glassy Zr0.49Ti0.26Sr0.25O1.75 by ML-r2SCAN+rVV10 (remark: a learned potential made the glass) -> Young's modulus 102 GPa
Ba2NbZn6 (space group P6/mmm) by ML-DFT-r2SCAN -> shear modulus G 20.8 GPa
Nb3V2Si3 (space group P63/mcm) by ML-DFT-r2SCAN -> shear modulus G 112 GPa
amorphous Al49Hf37Y14 oxide by ML-r2SCAN+rVV10 (remark: a learned potential made the glass) -> dens. 6.21 g/cc